Estimates from a network trained on simulations (not simulated directly):

When Ca6HfS8(100) surface [Fm-3m] is calculated with ML-DFT-r2SCAN, the ionization potential (IP) is 5.27 eV.
We ran ML-r2SCAN+rVV10 on Sr20Sb2As3I25(011) surface [Pcca] and found that its ionization potential (IP) is 4.09 eV.
We ran ML-DFT-r2SCAN on the (100) surface of RaGa4O7 [Pnma] and found that its ionization potential (IP) is 5.35 eV.
When Na2SnCl4(100) surface [Fmm2] is calculated with ML-r2SCAN+rVV10, the ionization potential (IP) is 5.84 eV.
We ran ML-DFT-r2SCAN on Ca(SGeN)2(100) surface [C2/c] and found that its ionization potential (IP) is 5.49 eV.
We ran ML-r2SCAN+rVV10 on the (110) surface of ZnTe [P42/mnm] and found that its ionization potential (IP) is 5.50 eV.
We ran ML-DFT-r2SCAN on SnAlAsGe(011) surface [I2_12_12_1] and found that its ionization potential (IP) is 4.79 eV.
When GdVO4(001) surface [I4_1/a] is calculated with ML-r2SCAN+rVV10, the ionization potential (IP) is 7.46 eV.
When the (101) surface of C17H11N3 [P-1] is calculated with ML-r2SCAN+rVV10, the ionization potential (IP) is 5.42 eV.
When Ba3Ga2(HPO3)6(2-1-13) surface [R-3] is calculated with ML-DFT-r2SCAN, the ionization potential (IP) is 6.73 eV.
We ran ML-DFT-r2SCAN on RbLaC2O4(100) surface [P4_2/mmc] and found that its ionization potential (IP) is 5.05 eV.
When the (10-12) surface of CrHfAsO6 [P-31c] is calculated with ML-r2SCAN+U, the ionization potential (IP) is 6.29 eV.